Estimates for ideal, clean interfaces

We ran ML-estimated r2SCAN+rVV10 on Pm-3m VIr3(111) on Fm-3m ZrO2(111) (remark: this method failed a lab check: work of separation) and found that its work of separation is 1.64 J/m².
We ran ML-estimated r2SCAN+rVV10 on I-42d AgInS2(110) on I-42d ZnSnAs2(110) and found that its work of separation is 1.3 J/m².
We ran ML-estimated r2SCAN+rVV10 on Nb$_2$Se$_9$(001) [P$\bar{1}$] covered by NbAu$_2$(11$\bar{2}$0) [P6/mmm] (remark: this method failed a lab check: work of separation) and found that its work of separation is 1.78 J/m².
When ZrO$_2$(110) [Fm$\bar{3}$m] covered by TiAl(101) [P4/mmm] is calculated with ML-estimated r2SCAN+rVV10 (remark: this method failed a lab check: work of separation), the work of separation is 1.93 J/m².
We ran ML-estimated r2SCAN+rVV10 on MnPd(110) [P4/mmm] covered by Fe$_3$C(110) [Pnma] and found that its work of separation is 3.37 J/m².
When RbSmO$_2$(10$\bar{1}$4) [R$\bar{3}$m] covered by Nb$_3$Au(100) [Pm$\bar{3}$n] is calculated with ML-estimated r2SCAN+rVV10 (remark: this method failed a lab check: work of separation), the work of separation is 1.62 J/m².
When Ti$_2$O(0001) [P$\bar{3}$m1] covered by Mo(111) [Im$\bar{3}$m] is calculated with ML-estimated r2SCAN+rVV10, the work of separation is 4.94 J/m².
When ThRh$_3$(100) [Pm$\bar{3}$m] covered by LaSb(100) [Fm$\bar{3}$m] is calculated with ML-estimated r2SCAN+rVV10, the work of separation is 3.04 J/m².
When Fm-3m MgS(100) on Fm-3m Na2Te(111) is calculated with ML-estimated r2SCAN+rVV10, the work of separation is 0.26 J/m².
When AgInS$_2$(110) [I$\bar{4}$2d] covered by Ir(111) [Fm$\bar{3}$m] is calculated with ML-estimated r2SCAN+rVV10 (remark: this method failed a lab check: work of separation), the work of separation is 1.93 J/m².
When Ca$_3$SnO(100) [Pm$\bar{3}$m] covered by TiC(100) [Fm$\bar{3}$m] is calculated with ML-estimated r2SCAN+rVV10 (remark: this method failed a lab check: work of separation), the work of separation is 1 J/m².
When TiTe$_2$(0001) [P$\bar{3}$m1] covered by NdGa$_2$(10$\bar{1}$1) [P6/mmm] is calculated with ML-estimated r2SCAN+rVV10, the work of separation is 0.98 J/m².
When P-31m PbSb2O6(10-12) on Pm-3m Rb3AuO(100) is calculated with ML-estimated r2SCAN+rVV10, the work of separation is 1.29 J/m².
When the interface between Li(110) and rhombohedral trifluoride-type AlF$_3$(01$\bar{1}$2) is calculated with ML-estimated r2SCAN+rVV10 (remark: this method failed a lab check: a work of adhesion's change between two substrates), the work of separation is 1.16 J/m².
We ran ML-estimated r2SCAN+rVV10 on Mn$_2$Au(001) [I4/mmm] covered by Dy(10$\bar{1}$1) [P6$_3$/mmc] and found that its work of separation is 2.98 J/m².
When NiAl(110) [Pm$\bar{3}$m] covered by V$_3$Ge(110) [Pm$\bar{3}$n] is calculated with ML-estimated r2SCAN+rVV10, the work of separation is 4.25 J/m².